Values estimated by a neural network for materials that may not exist (not simulated directly):

Formula, Method, Remark, Unrelaxed work of separation [J/m²]
Ir3Mo on a-HfO2, ML-r²SCAN, a learned potential made the glass, 2.35
Nb3Ti on amorphous HfO2, ML-r²SCAN, a learned potential made the glass, 3.40
LaNb on a-HfO2, ML-r²SCAN, a learned potential made the glass, 2.85
Re3Sc on a-HfO2, ML-r²SCAN, a learned potential made the glass, 3.62
NiHf on a-HfSiO4, ML-r²SCAN, a learned potential made the glass, 2.42
"Zr on a-ZrO2, with 4.5 O/nm² at the interface", ML-r²SCAN, a learned potential made the glass, 3.92
"IrSb on a-ZrO2, with 7 O/nm² at the interface", ML-r²SCAN, a learned potential made the glass, 1.94
crystalline Hf3TaC4 on amorphous HfSiO4 with 2 O/nm² between them, ML-r²SCAN, a learned potential made the glass, 2.44
crystalline TiWC2 on a-ZrO2, ML-r²SCAN, a learned potential made the glass, 1.63
CdCo on a-SiO2, ML-r²SCAN, a learned potential made the glass, 0.11
crystalline HfWN2 on a-SiO2, ML-r²SCAN, a learned potential made the glass, 0.70
Ru3Mn on a-SiO2, ML-r²SCAN, a learned potential made the glass, 0.94
"BaHf on a-HfO2, with 2 O/nm² at the interface", ML-r²SCAN, a learned potential made the glass, 2.71
"crystalline Ti3LaN4 on a-ZrO2, with 7 O/nm² at the interface", ML-r²SCAN, a learned potential made the glass, 4.40
"Ti3W on a-Al2O3, with 2 O/nm² at the interface", ML-r²SCAN, a learned potential made the glass, 3.34
Au3Mg on a-HfSiO4, ML-r²SCAN, a learned potential made the glass, 1.07